Sr3Y3NiS8 (R-3m, rhombohedral) by ML-r²SCAN => Poisson's ratio 0.250
La2Au3ZnSi4 (P-4m2, tetragonal) by ML-r²SCAN => Poisson's ratio 0.317
LaZr23Ti4S40 (C2/m) by ML-r²SCAN => Poisson's ratio 0.250
Cd4Pd5Ag (P4/mmm, tetragonal) by ML-r²SCAN => Poisson's ratio 0.356
NaCa3Cr3H6S11 (P-1) by ML-r²SCAN => Poisson's ratio 0.273
Y4CoAg3 (P4/mmm, tetragonal) by ML-r²SCAN => Poisson's ratio 0.308
ZrCrFe3Co2 (I4/mmm, tetragonal) by ML-r²SCAN => Poisson's ratio 0.292
Ca3AgIn3Si2 (P-62m, hexagonal) by ML-r²SCAN => Poisson's ratio 0.215
Ba8In20Ga9Ag3 (P4mm, tetragonal) by ML-r²SCAN => Poisson's ratio 0.275
SrLaCsS3 (Pnma, orthorhombic) by ML-r2SCAN+rVV10 => Poisson's ratio 0.262
L12 Co3Pt by ML-r²SCAN => Poisson's ratio 0.307
Ca14Ac2La8Y7Fe (Pm, monoclinic) by ML-r²SCAN => Poisson's ratio 0.253
TaHfW2P4 (Amm2, orthorhombic) by ML-r²SCAN => Poisson's ratio 0.249
Sc3Ru3GeSi2 (P3) by ML-r²SCAN => Poisson's ratio 0.265
CrW2Te2As4 (Pc, monoclinic) by ML-r2SCAN+rVV10 => Poisson's ratio 0.214
LaAlSn2 (I-42m, tetragonal) by ML-r²SCAN => Poisson's ratio 0.297